compound & space group & case & method & ionization energy [eV] \\
\hline
F24LaO4Ta4Y3 & #4 & (10-1) face, from the bulk band edges & ML-r²SCAN & 9.45 \\
KBeAlAs2 & I-4m2 & (1110) surface, from the bulk band edges & ML-HSE & 4.30 \\
BNa2P2Rb & #139 & (101) face, from the bulk band edges & ML-r²SCAN & 3.11 \\
Ag16Al8Ga7S32V & #82 & (100) face, from the bulk band edges & ML-HSE & 6.59 \\
NiS4Zn3 & #215 & (100) face, from the bulk band edges & ML-HSE & 6.01 \\
CsIrO8S2 & #12 & (11-2) face, from the bulk band edges & ML-HSE & 7.09 \\
CdLi2Se4Te & #121 & (001) face, from the bulk band edges & ML-HSE & 5.62 \\
diyttrium tritelluride (Y2Te3) & #12 & (20-1) face, from the bulk band edges & ML-HSE & 5.44 \\
AgBa2BiO6 & #12 & (100) face, from the bulk band edges & ML-HSE & 5.85 \\
F12RbSeSiSr & #44 & (130) face, from the bulk band edges & ML-r²SCAN & 8.21 \\
IrSiTe & #14 & (001) face, from the bulk band edges & ML-HSE & 5.41 \\
sodium tetrathiophosphate (Na3PS4) & #114 & (001) face, from the bulk band edges & ML-r²SCAN & 5.76 \\
K3S3SbSe & #161 & (11-20) face, from the bulk band edges & ML-HSE & 4.64 \\
O6ScY3 & #36 & (110) face, from the bulk band edges & ML-HSE & 6.07 \\
K2MoO3S & #12 & (20-1) face, from the bulk band edges & ML-HSE & 5.44 \\
CuLaO2 & #166 & (10-11) face, from the bulk band edges & ML-HSE & 4.13 \\
Cu2O4Sn & #2 & (001) face, from the bulk band edges & ML-r²SCAN & 6.08 \\
C7H6O4S & #14 & (010) face, from the bulk band edges & ML-r²SCAN & 6.01 \\
GdInS2 & #166 & (0001) face, from the bulk band edges & ML-r²SCAN & 4.24 \\
Ba3ZrSe5 & I4/mcm & (112) surface, from the bulk band edges & ML-r²SCAN+rVV10 & 3.61 \\
F3STl & #2 & (010) face, from the bulk band edges & ML-HSE & 6.63 \\
MoO8Sc2Zr & #65 & (131) face, from the bulk band edges & ML-r²SCAN & 7.18 \\
AgInSiSe4 & I-4 & (110) surface, from the bulk band edges & ML-r²SCAN+rVV10 & 6.32 \\
Ba3Sc2UO9 & P-3m1 & (10-10) surface, from the bulk band edges & ML-r²SCAN & 5.07 \\